# Machine-learning estimates for known or invented materials (not calculations)

C₁₃H₁₅ClO (P1̄), (120) surface plane, from the bulk band edges
functional: ML-HSE06
ionization energy: 5.97 eV

GdBiFe₂O₆ (Pm), (112̄) surface plane, from the bulk band edges
functional: ML-r2SCAN
ionization energy: 5.86 eV

TiO(SO₄) (Pna2₁), (010) surface plane, from the bulk band edges
functional: ML-HSE06
ionization energy: 9.87 eV

cotunnite-type MgH₂, (011) surface plane, from the bulk band edges
functional: ML-r2SCAN
ionization energy: 6.17 eV